crystal	symmetry	system	theory	remark	result
B5O3N3	P-62m	(11-20) surface	ML-RPBE	-	ΔE_C (RPBE) 3.99 eV
YIr on a Ga2AsSb (110) substrate	-	-	ML-DFT (r2SCAN)	-	interface energy per unit area -0.23 J m⁻²
MoRh2Se4	C2/m	(112) surface	ML-DFT (r2SCAN)	-	electron work function 5.01 eV
In0.6875Ga0.3125As0.625Sb0.375/Ga0.4375Al0.5625As, pseudomorphic on Al0.6875Ga0.3125As(001)	-	-	ML-HSE06 with spin–orbit coupling	this method failed a lab check	valence band offset (first layer relative to the second layer) 1.09 eV
amorphous silicon yttrium hafnium zirconium oxynitride (Si0.29Y0.28Hf0.23Zr0.2O0.762N0.732)	-	-	ML-r2SCAN+rVV10	a learned potential made the glass	Young's modulus 135 GPa
ordered Hf0.875Ti0.125O2	P1	substitutional chromium impurity at the hafnium site (Cr_{Hf})	ML-DD-RSH-CAM	further charges may be stable	transition level ε(+1/0) measured from the VBM 1.28 eV
AsAu2Ir2Rb3Se12	P1	-	ML-r2SCAN+rVV10	-	mh* 1.99 m0
SrZrO3/KTaO3 on La0.5Bi0.5In0.5Lu0.5O3(001)	-	-	an ML model of a dielectric-dependent hybrid with spin–orbit coupling	this method failed a lab check	valence band offset (first layer relative to the second layer) -0.49 eV